Approximate values from a learned model for possibly hypothetical materials:

With ML-r²SCAN, we obtain for Co3Sc/a-HfSiO4 (remark: a learned potential made the glass; this method failed a lab check) an effective work function of the metal on the dielectric of 3.9 eV.

Calculations on FePdPtTiO6 (Cccm) with ML-r2SCAN+U (remark: without LO-TO splitting) yield a top zone-centre optical mode of 750 cm⁻¹.

With ML-r²SCAN, we obtain for 3C-SiC (110) contacted by AuCu3 a γ_int of 2.2 J/m^2.

With ML-r2SCAN+rVV10, we obtain for the Fe (110)–ML WSSe (Se side down) interface an unrelaxed W_sep of 1.2 J/m^2.

Calculations on Sr3In2Ni4O13 (Pnma) with ML-r2SCAN+U yield a shear modulus μ of 59 GPa.

With ML-HSE06 + SOC, we obtain for the GaAs1−xPx (x = 0.875)/InP heterojunction, strained to InAs (110) (remark: this method failed a lab check) a conduction band offset Ec(InP) − Ec(GaAs0.125P0.875) of 0.2 eV.

With ML-r²SCAN, we obtain for La2Zn4Co9Ag4B9 (F-43m) a shear modulus μ of 75 GPa.

Calculations on the (301) surface plane of NaMgScMoO6 (P21) with ML-r²SCAN yield a surface formation energy of 1.1 J/m^2.

Calculations on oxygen vacancy (V_O) diffusion in Sc2CuO4 (P4/ncc) (ion charge: -2, path: the easiest) with ML-HSE06 on a learned potential's paths yield a migration barrier of 0.6 eV.

Calculations on the (11-1) surface plane of Sm5Ni3C (P21/m) with ML-GGA-PBEsol yield a vacuum work function of 3.0 eV.

With ML-DD-RSH-CAM, we obtain for Zn on Te's site in Mg3ZnTe4 (Pmn21) (remark: further charges may be stable) a (+/0) donor level above the valence band of 1.9 eV.

Calculations on N in Mo at 700 K with ML-r²SCAN yield a Gibbs free energy of grain boundary segregation of -2.1 eV.

Calculations on a zinc substitutional on indium in K2TlIn3O6 (C2/m) with an ML model of the study of a defect (r2SCAN, against HSE06's band edges) (remark: further charges may be stable) yield an energy of formation of the defect with the Fermi energy at the gap centre, in the growth limit that favours it of 0.6 eV.

With ML-r²SCAN, we obtain for SrLaInO4 (P21/c) a static dielectric constant κ of 21.

With ML-RPBE, we obtain for the (111) surface plane of CoRh (Pm-3m) a RPBE adsorption energy of OH of 0.1 eV.

With ML-r²SCAN, we obtain for Ag2Ga4Zn3 (C2/m) a B0 of 77 GPa.

With ML-r2SCAN+rVV10 with HSE06 band edges, we obtain for Ce(001) on MgO(110) (rock salt structure) an n-type Schottky barrier height of 2.1 eV.

With ML-r2SCAN+rVV10, we obtain for NaLi2As (Fm-3m) (absolute temperature 300 K) a κL (isotopically pure) of 4 W/(m K).

With ML-r²SCAN, we obtain for Li2CrMnS4 (P2/m) a ΔHf of -1.2 eV per atom.

Calculations on Sr6N2Te3 (R-3c) with ML-r2SCAN+rVV10 (remark: without LO-TO splitting) yield a top zone-centre optical mode of 445 cm⁻¹.

Calculations on Cs2AgLuCl6 (Fm-3m) with ML-HSE yield an estimated energy gap of 5.4 eV.

With ML-HSE, we obtain for an oxygen substitutional on tellurium in HgCd2Te2Se (Cmc21) (remark: further charges may be stable) a (+/0) donor level above the valence band of 0.0 eV.

Calculations on a solid solution of fluorine in nickel at a temperature of 400 K with ML-r²SCAN yield a Gibbs free energy of grain boundary segregation of -1.5 eV.

With ML-r2SCAN+rVV10 with HSE06 band edges, we obtain for an antimony substitutional on tellurium in BaTe2 (I4/mcm) (remark: further charges may be stable) a (0/−) acceptor level above the valence band of 0.2 eV.